Properties predicted by machine learning for real and hypothetical materials (not calculations):

Within ML-r2SCAN+U shifted to the HSE06 gap, Au$_{2}$Te$_{2}$O$_{7}$ (Fdd2, No. 43) is found to have a n$_{c}$(589 nm) of 2.32.

Within ML-r2SCAN+rVV10, a-Hf$_{0.51}$Mg$_{0.31}$Sr$_{0.1}$La$_{0.08}$O$_{1.55}$ (remark: a learned potential made the glass) is found to have a mean number of nearest neighbours around a cation of 5.91.

Within ML-r2SCAN meta-GGA, LiBeAlO$_{3}$ (P-1, No. 2) (at 300 K) is found to have a lattice thermal conductivity κ$_{l}$ in the c direction of 24.3 W/m-K.

Within ML-HSE06 hybrid DFT, V$_{4}$Si$_{3}$Sb$_{2}$F$_{29}$ (Immm, No. 71) is found to have a R (below E$_{g}$) of 0.0403.

Within ML-r2SCAN meta-GGA, Fe$_{3}$GaSi$_{2}$ (P6/mmm, No. 191) is found to have an elastic stiffness C13 of 63 GPa.

Within ML-r2SCAN meta-GGA, Hf$_{3}$V$_{8}$Al (R3m, No. 160) is found to have a mean sound velocity v$_{m}$ of 2.26 km s⁻¹.

Zr$_{6}$PdSn (Pm-3, No. 200) was studied in ML-r2SCAN meta-GGA, where its interband ε$_{2}$ at 5 eV equals 8.22.

Within ML-r2SCAN+U and HSE06, NaLaGe$_{2}$O$_{6}$ (C2/c, No. 15) is found to have an intensity of the strongest IR band of 1077 km/mol.

Within ML-r2SCAN meta-GGA, LaYAuSi$_{3}$ (Fmmm, No. 69) is found to have an interband ε$_{2}$ at 0.5 eV of 30.7.

Within ML-r2SCAN meta-GGA, MgCd3S4 (P-4m2) is found to have a F$_{vib}$(600 K) of -154 meV atom⁻¹.

Within ML-r2SCAN meta-GGA, Ba$_{12}$Pt$_{2}$RhAu$_{3}$ (P4/mmm, No. 123) is found to have an interband ε$_{2}$ at 5 eV of 3.52.

Within ML-r2SCAN+rVV10, Ba$_{2}$Hf$_{2}$MgZrO$_{9}$ (R3m, No. 160) is found to have an estimated direct band gap with SOC of 4.17 eV.

Ba$_{3}$ZnO$_{4}$ (P4/mmm, No. 123) was studied in ML-r2SCAN meta-GGA, where its m*$_{DOS}$,h equals 2.96 m₀.

NaScCr$_{2}$O$_{8}$ (P2$_{1}$, No. 4) was studied in ML-r2SCAN meta-GGA, where its Debye temperature Θ$_{D}$ based on the mean phonon frequency ⟨ω⟩ equals 762 K.

Zr$_{2}$Ir$_{9}$Pt (P4/mmm, No. 123) was studied in ML-r2SCAN meta-GGA, where its atomisation energy per atom equals 7.33 eV atom⁻¹.

AgBi$_{5}$O$_{8}$ (F-43m, No. 216) was studied in ML-HSE06 hybrid DFT, where its estimated direct band gap with SOC equals 2.87 eV.

Zr15VSi16 (Cm) was studied in ML-r2SCAN meta-GGA, where its σ$_{abs}$/V for a small spherical nanoparticle in water at λ = 400–700 nm equals 13.5 μm²/μm³.

Within ML-r2SCAN meta-GGA, Li$_{6}$CaSn$_{2}$ (Pnnm, No. 58) is found to have a net magnetic moment μ of 0.000 Bohr magnetons per atom.

Y$_{4}$CoCu (I4$_{1}$/amd, No. 141) was studied in ML-r2SCAN meta-GGA, where its bulk modulus equals 54 GPa.

SrNiRhP$_{2}$ (I-4m2, No. 119) was studied in ML-r2SCAN meta-GGA, where its interband ε$_{2}$ at 1.25 eV equals 14.2.

NiPtAu4 (P4/mmm) was studied in ML-r2SCAN meta-GGA, where its elastic stiffness C44 equals 46.9 GPa.

Within ML-HSE06 with spin–orbit coupling, an Al$_{0.125}$Ga$_{0.875}$As/AlP heterostructure, coherently strained to (001)-oriented GaP is found to have an estimated energy gap of AlP of 2.22 eV.

Within ML-r2SCAN meta-GGA, AlTaSe$_{2}$ (P-6m2, No. 187) is found to have an interband ε$_{2}$ at 1.25 eV of 13.1.

Within ML-r2SCAN+rVV10, PbHfO$_{4}$ (I4$_{1}$/amd, No. 141) is found to have a ρ of 9.9 g/cm³.